# A fitted model's guesses for materials that may not exist (not calculations)

Q: What does ML-HSE06 + spin-orbit coupling give for the CdSe0.5625S0.4375–CdS heterointerface, strained to InP (001) (remark: this method failed a lab check)?
A: The electron barrier from CdS0.4375Se0.5625 into CdS is 0.1 eV.